Estimated by a model fitted to DFT

Within surrogate r²SCAN+rVV10, SrGa₄(112) [I4/mmm] grown on Zn₂SnO₄(001) [Imma] [spinel (100)] (remark: this method failed a lab check: work of separation) is found to have a work of separation W_sep of 1.79 J m-2.
Within surrogate r²SCAN+rVV10, the Co(0001)–CaCO₃(101̄4) interface (remark: this method failed a lab check: a work of adhesion's change between two substrates) is found to have a work of separation W_sep of 0.72 J m-2.
Im-3m Nb(110) on I4/mmm Bi2O2Te(103) was studied in surrogate r²SCAN+rVV10 (remark: this method failed a lab check: work of separation), where its work of separation W_sep equals 3.15 J m-2.
Within surrogate r²SCAN+rVV10, HoHg(111) [Pm3̄m] grown on CdF₂(111) [Fm3̄m] (remark: this method failed a lab check: work of separation) is found to have a work of separation W_sep of 2.82 J m-2.